About these data: all values are estimated by a machine-learned model of the named method and are neither calculated nor measured. Some random noise has been added.

For an extra Sc atom between lattice sites in the interfacial region of Y0.8Ta0.2O1.7/SiGe3(001) (remark: an idealized interface; a learned potential made the glass), estimated r²SCAN gives the dopant segregation energy (positive if the dopant prefers the semiconductor interior to every interface site) as -3.9 eV.
Note that the estimated r²SCAN bulk-to-interface transfer energy (dopant energy at the best interface site minus that in the semiconductor) for the scandium monosilicide/silicon(111) interface with Mn at an interstitial site (remark: an idealized interface) is about -1.9 eV.
Property: Eb (positive = bound) for neutral pair from neutral constituents; system: the Pd(i)–W(Ge) center in diamond-cubic Ge; estimated HSE06 value: 1.3 eV.
In the estimated r²SCAN description of the lithium(110)/aluminum nitride (11-20) boundary decorated with F at a dose of 3.7e14 cm^-2 (remark: not checked against measurements), the relaxed film-substrate work of separation is 1.7 J/m2.
The table lists the estimated r²SCAN relaxed work of separation (impurity left on the energetically preferred surface) for ruthenium(0001) in contact with C-terminated ditungsten carbide (110) across an interface containing C at 7.5 atoms per nm² (remark: not checked against measurements) as 3.0 J/m2.
The pair binding energy (energy cost of separating the pair) for neutral pair from neutral constituents that estimated HSE06 assigns to the phosphorus–lithium complex (P$_\text{Si}$–Li$_\text{Si}$) in zinc-blende Si$_{0.5}$Ge$_{0.5}$ (an ordered alloy) is 1.9 eV.
For the Fe_i defect bound to a cluster of four Ga substituted next to a vacancy in diamond-cubic germanium, the interstitial detachment energy (cost of moving the added interstitial far from the cluster, all species neutral) expected from estimated HSE06 is 2.4 eV.
Entry for B substituting for Ge at an interface site in the dinickel silicide (Co2Si type)/germanium(100) stack (remark: an idealized interface): estimated r²SCAN segregation energy = -0.2 eV.
Q: What is the estimated HSE06 defect-pair binding energy (all species neutral, positive for attraction) for one P atom in place of a host Se atom and one Pd atom in place of a host Mo atom in adjacent positions in the 1L molybdenum diselenide lattice? A: 1.2 eV.
Modelling Be on Ge's site next to C on Si's site in zinc-blende SiGe (F-43m, an ordered alloy) with estimated HSE06, one finds that the binding energy (positive if they attract) (between neutral defects) is -0.29 eV.
In estimated r²SCAN, the segregation energy (dopant energy at the best interface site minus that inside the semiconductor) associated with Al at a site normally held by Ge at the interface that germanium(111) forms with tantalum (bcc) (remark: an idealized interface) is 0.3 eV.
At the estimated HSE06 level, the cluster binding energy (isolated neutral vacancy and dopants minus the neutral cluster) for a monovacancy with two As and one Sb substituted in its first shell in diamond cubic Si (Fd-3m) is about 4.8 eV.
Next is chromium(110) deposited over 1/4 ML of C on strontium fluoride (111) (remark: this method failed a lab check: a work of adhesion's change between two substrates), where estimated r2SCAN+rVV10 puts the interfacial work of separation (both surfaces relaxed, impurity retained by the one that binds it more strongly) at 0.31 J/m2.
Modelling the C_i defect at the buried interface of Ta2Co (relaxed from COD 1524529)-covered silicon(100) (remark: an idealized interface) with estimated r²SCAN, one finds that the segregation energy (dopant energy at the best interface site minus that inside the semiconductor) is -3.5 eV.
Based on estimated HSE06, the E_bind (neutral pair from neutral constituents, energy cost of separating the pair) for the N-Ru pair (N_{i}–Ru_{i}) in cubic zinc sulphide is estimated at 3.4 eV.
This section concerns tetragonal zirconia-type hafnium oxide (101) coated with platinum(111), with 11.1 atoms/nm² of O at the boundary (remark: this method failed a lab check: a work of adhesion's change between two substrates), whose work of separation after relaxation in estimated r2SCAN+rVV10 is 0.57 J/m2.
Our estimated r2SCAN+rVV10 estimate of the work of separation (relaxed separated slabs minus the joined interface, per unit area, with the impurity on its preferred side) for copper(001) on molybdenum monoboride (112) with 3.9 atoms of Ti per square nanometre between them (remark: this method has passed no lab check, and failed one on pairs that react) is 4.1 J/m2.
